Estimated by a model fitted to DFT

Task: estimate the estimated r2SCAN+rVV10 result for orthorhombic AlGaN2(110) [wurtzite (10-10)]/rhombohedral RbHoSe2(10-11).
Answer: interfacial work of separation 0.72 J m⁻²

Task: estimate the estimated r2SCAN+rVV10 result for hexagonal TaB2(10-11)/cubic Na3OCl(110) (remark: this method failed a lab check: work of separation).
Answer: interfacial work of separation 0.54 J m⁻²

Q: What does estimated r2SCAN+rVV10 give for Pnnm In4Se3(010) on Pnma LaAsTe(001)?
A: The interfacial work of separation is 0.43 J m⁻².

Task: estimate the estimated r2SCAN+rVV10 result for tetragonal Sn(100)/trigonal BeF2(10-10) (remark: this method failed a lab check: work of separation).
Answer: interfacial work of separation 0.36 J m⁻²

Task: estimate the estimated r2SCAN+rVV10 result for Fm-3m Ag(111) on Fm-3m YH2(110).
Answer: interfacial work of separation 1.55 J m⁻²

Q: What does estimated r2SCAN+rVV10 give for K(110)/diamond-structured C(110) (remark: this method failed its lab check)?
A: The interfacial work of separation is 1.35 J m⁻².

Q: What does estimated r2SCAN+rVV10 give for trigonal SnS2(0001)/cubic InSb(111)A?
A: The interfacial work of separation is 0.28 J m⁻².

Task: estimate the estimated r2SCAN+rVV10 result for hexagonal Hf5Si3(10-10)/orthorhombic Ru5Si3(010).
Answer: interfacial work of separation 4.82 J m⁻²

Q: What does estimated r2SCAN+rVV10 give for I41md NbAs(001) on Fm-3m KI(100) (remark: this method failed a lab check: work of separation)?
A: The interfacial work of separation is 0.7 J m⁻².

Task: estimate the estimated r2SCAN+rVV10 result for cubic Ti3AlN(110)/monoclinic Ga2O3(100) (remark: this method failed a lab check: work of separation).
Answer: interfacial work of separation 2.53 J m⁻²

Q: What does estimated r2SCAN+rVV10 give for TaN(11-20) (P-62m)/tetragonal K2UO4(001) (remark: this method failed a lab check: work of separation)?
A: The interfacial work of separation is 0.46 J m⁻².

Q: What does estimated r2SCAN+rVV10 give for trigonal Co2AlSi2(0001)/tetragonal MoO2(100)?
A: The interfacial work of separation is 1.53 J m⁻².